Machine-learning estimates, not calculations

* 4H-silicon carbide, pair made of an interstitial copper atom and arsenic at the silicon position: surrogate DFT-HSE06 (remark: shallow levels aren't counted) (+1/0) charge transition level above the VBM 2.12 eV
* monoclinic hafnium oxide [No. 14], pair made of an interstitial manganese atom and an interstitial copper atom: ML-estimated DFT-HSE06 (remark: shallow levels aren't counted) (+3/+2) charge transition level above the VBM 2.44 eV
* silicon-I, pair made of an interstitial cobalt atom and an interstitial beryllium atom: estimated DFT-HSE06 (remark: shallow levels aren't counted) (+1/0) charge transition level above the VBM 1.1 eV
* wurtzite GaN [P63mc], interstitial F next to interstitial Ga: ML-predicted DFT-HSE06 (remark: shallow levels aren't counted) (+2/0) charge transition level above the VBM 2.57 eV